The ML-estimated Poisson coefficient of B₂InMn₂ takes the value 0.20.
A: Ni₂Sb₄ZnZr has an ML-estimated Poisson ratio of 0.24.